- N₄Sc₄Ti (I4/m): ML-r²SCAN enthalpy of formation -1.9 eV per atom